Machine-learning estimates, not calculations

trigonal SiTe2 (0001)/hexagonal Os (0001) stack / ML-predicted r²SCAN+rVV10 / ideal work of separation (W_sep) 2.1 J/m²
cubic LuIr2 (100)/tetragonal Hf5Te4 (110) stack / ML-predicted r²SCAN+rVV10 / ideal work of separation (W_sep) 2.4 J/m²